Estimates, from a fitted model

Columns: ML-estimated atomic volume Ω [Å³/atom]; ML-estimated melting point T_m [kelvin]
SrDy2NiO5 13.05 2294
CsTiS3 27.6 1070
CsZnSbAs2O8 [#2] 16.67 1137
Ag2MnO3 12.36 1236
CsMnC3As2.1P0.9 [Fm-3m] 24.3 823
HgH2C2Se3Br 20.4 487
Co2Si3 12.14 1535
Li2BaGeO4 12.96 1655